Machine-learning estimates, not calculations

When F-43m AlAs(110) on I4/m Ba2CaWO6(001) is calculated with surrogate r²SCAN+rVV10, the work of separation is 1.35 J m-2.
When K2PtCl6(100) covered by V3Sn(100) is calculated with surrogate r²SCAN+rVV10 (remark: this method failed a lab check: work of separation), the work of separation is 1.76 J m-2.
We ran surrogate r²SCAN+rVV10 on BaB2O4(11-20) covered by TiB2(10-12) (remark: this method failed a lab check: work of separation) and found that its work of separation is 1.3 J m-2.
We ran surrogate r²SCAN+rVV10 on Li3N(10-10) covered by Rh2O3(100) and found that its work of separation is 3.19 J m-2.
When SnSe(100) (Pnma) covered by Tc(0001) is calculated with surrogate r²SCAN+rVV10 (remark: this method failed a lab check: work of separation), the work of separation is 1.94 J m-2.
When GeF2(101) covered by CdCl2(0001) is calculated with surrogate r²SCAN+rVV10, the work of separation is 0.15 J m-2.
When I41md TaAs(103) on Fm-3m Ac(111) is calculated with surrogate r²SCAN+rVV10, the work of separation is 2.44 J m-2.
When Nb3Pt(100) covered by ZrN(100) is calculated with surrogate r²SCAN+rVV10, the work of separation is 3.11 J m-2.
When Sr(111) on Pd2Si(0001) (Fe2P structure) is calculated with surrogate r²SCAN+rVV10 (remark: this method has passed no lab check, and failed one on pairs that react), the work of separation is 2.06 J m-2.
We ran surrogate r²SCAN+rVV10 on Ce(001) on NbB(111) (CrB structure) (remark: this method has passed no lab check, and failed one on pairs that react) and found that its work of separation is 3.17 J m-2.
We ran surrogate r²SCAN+rVV10 on HfSiO4(101) covered by TaTe4(110) (remark: this method failed a lab check: work of separation) and found that its work of separation is 0.53 J m-2.
When BaZrO3(100) covered by DyCl3(001) is calculated with surrogate r²SCAN+rVV10, the work of separation is 0.35 J m-2.
When Bi12SiO20(110) covered by FeCo(110) is calculated with surrogate r²SCAN+rVV10 (remark: this method failed a lab check: work of separation), the work of separation is 1.56 J m-2.
We ran surrogate r²SCAN+rVV10 on the interface between Ru(0001) and B-terminated ReB2(0001) (remark: this method has passed no lab check, and failed one on pairs that react) and found that its work of separation is 3.98 J m-2.
We ran surrogate r²SCAN+rVV10 on the interface between V(110) and Pd2Si(10−11) (remark: this method has passed no lab check, and failed one on pairs that react) and found that its work of separation is 3.94 J m-2.
When the interface between RuAl(110) and Y2SiO5(−111) is calculated with surrogate r²SCAN+rVV10 (remark: this method failed a lab check: a work of adhesion's change between two substrates), the work of separation is 1.22 J m-2.
When RuP2(010) covered by Ho(10-10) is calculated with surrogate r²SCAN+rVV10 (remark: this method failed a lab check: work of separation), the work of separation is 3.49 J m-2.
We ran surrogate r²SCAN+rVV10 on Pb3O4(100) covered by NbSi2(10-10) (remark: this method failed a lab check: work of separation) and found that its work of separation is 2.9 J m-2.
When P4/mmm TiAlN2(110) [rock salt (100)] on P6/mmm LaCu2(10-11) is calculated with surrogate r²SCAN+rVV10, the work of separation is 1.46 J m-2.
We ran surrogate r²SCAN+rVV10 on Ni(001) on PbF2(111) (fluorite structure) (remark: this method failed a lab check: a work of adhesion's change between two substrates) and found that its work of separation is 0.97 J m-2.
We ran surrogate r²SCAN+rVV10 on LaVO4(010) covered by YGa2(10-11) (remark: this method failed a lab check: work of separation) and found that its work of separation is 1.17 J m-2.
When Ti8C5(01-12) covered by Ti3InN(100) is calculated with surrogate r²SCAN+rVV10, the work of separation is 4.74 J m-2.
When TiSi2(010) (Fddd) covered by ZrC(100) is calculated with surrogate r²SCAN+rVV10, the work of separation is 2.26 J m-2.
When TiSi2(111) (Fddd) covered by LiTl(110) is calculated with surrogate r²SCAN+rVV10, the work of separation is 1.32 J m-2.
We ran surrogate r²SCAN+rVV10 on Sr2ZnN2(001) covered by SrHg(110) (remark: this method failed a lab check: work of separation) and found that its work of separation is 0.85 J m-2.
We ran surrogate r²SCAN+rVV10 on NiSb2(010) covered by ZrW2(110) and found that its work of separation is 3.64 J m-2.
When Imm2 Cu2SnTe3(010) on Pnma SrZrO3(010) is calculated with surrogate r²SCAN+rVV10 (remark: this method failed a lab check: work of separation), the work of separation is 0.47 J m-2.
When Nb2AlC(10-10) covered by Hf5Ge3(10-10) is calculated with surrogate r²SCAN+rVV10, the work of separation is 3.6 J m-2.
We ran surrogate r²SCAN+rVV10 on BeTe(110) covered by MgO2H2(0001) and found that its work of separation is 0.2 J m-2.
When BaPbO3(121) covered by Pb(110) is calculated with surrogate r²SCAN+rVV10 (remark: this method failed a lab check: work of separation), the work of separation is 1.42 J m-2.
When Im-3m Ta(110) on Pbcn FeAl3Si2(100) is calculated with surrogate r²SCAN+rVV10, the work of separation is 4.06 J m-2.
When V2AlC(0001) covered by TaN(10-11) (P-62m) is calculated with surrogate r²SCAN+rVV10, the work of separation is 4.47 J m-2.